Machine-learning estimates for real and hypothetical materials

tetragonal Sc₅NSe₄ in I4/m
functional: ML-r²SCAN
optical absorption per unit volume of a small spherical particle in water between 400 and 700 nm: 18.8 μm²/μm³

InCaGa3 in P21/m
functional: ML-r²SCAN
optical absorption per unit volume of a small spherical particle in water between 400 and 700 nm: 9.5 μm²/μm³